# Estimates from a network trained on simulations for materials that may not exist

ML-DFT (r2SCAN) gives Zr4Cu2In5 (P2/m) a formation energy from the elements of -0.34 eV per atom.

ML-DFT (r2SCAN) gives La2Mg3Al5Ni4Ag8 (P-1) a formation energy from the elements of -0.29 eV per atom.